In place of calculations or measurements, all entries below give a machine-learned model's estimate of what the named method would yield. Some random noise has been added.

If surrogate HSE is used for interstitial Cu next to interstitial Ni in zinc-blende SiGe (F-43m, an ordered alloy), the resulting binding energy (positive if they attract) (between neutral defects) is 0.5 eV.
The surrogate r²SCAN number for the segregation energy per atom (most stable interface position minus a position inside the semiconductor) of an extra H atom between lattice sites where CaGe (CrB type) meets SiGe(001) (remark: an idealized interface) is about -1.53 eV.
Estimated interface segregation energy (referenced to the dopant inside the semiconductor, negative if the best interface site attracts it) for the PdGa (relaxed from COD 8103055)/Si(111) heterointerface hosting Be at a site normally held by Si (remark: an idealized interface) (surrogate r²SCAN): -1.8 eV.
In surrogate r²SCAN+rVV10, the relaxed work of adhesion associated with the Rh(001)/CaF2(111) interface after the addition of 2.0e14 Cl atoms per square centimetre (remark: this method failed a lab check: a work of adhesion's change between two substrates) is 0.3 J/m².
For the binding energy of the complex for neutral defects (positive if bound) for the Mn-Li pair (Mn_Ge–Li_Ge) in Ge (germanium), the surrogate HSE value is 0.9 eV.
Surrogate HSE | a manganese–iron defect pair (Mn_Si–Feᵢ) in zinc-blende Si₀.₅Ge₀.₅ (F4̄3m, no. 216, ordered alloy) | association energy for neutral pair from neutral constituents (positive if bound) | 2.13 eV
As for the Co interstitial in the interfacial region of YZn3/Si(110) (remark: an idealized interface), the segregation energy (dopant energy at the best interface site minus that inside the semiconductor) with surrogate r²SCAN comes out at about -1.55 eV.
